Surrogate-model predictions:

Zr4C2SbP (space group P-6m2), neutral P vacancy, P-rich
functional: ML-r2SCAN
formation energy: 2.8 eV

AlCu2Mn (space group Fm-3m), neutral vacant Mn site, in the manganese-rich limit
functional: ML-r2SCAN
formation energy: 1.0 eV

Al4Cu3La8LiSe20 (space group Cmc21), neutral vacant Cu site, in the copper-rich limit
functional: ML-r2SCAN+rVV10
formation energy: 0.7 eV

Ba2O6SnZr (space group Fm-3m), neutral vacant Ba site, in the barium-rich limit
functional: ML-r2SCAN
formation energy: 10.0 eV

BaLiN (space group P42/mmc), neutral vacant N site, in the nitrogen-rich limit
functional: ML-r2SCAN
formation energy: 1.5 eV

BiNa2O6Pa (space group P23), neutral vacant O site, in the oxygen-rich limit
functional: ML-r2SCAN
formation energy: 1.7 eV

CrLuNa2Te4 (space group P-421m), neutral vacant Te site, in the tellurium-rich limit
functional: ML-r2SCAN+rVV10
formation energy: 2.3 eV

Al2Cu (space group P4/mmm), neutral vacant Cu site, in the copper-rich limit
functional: ML-r2SCAN
formation energy: 1.1 eV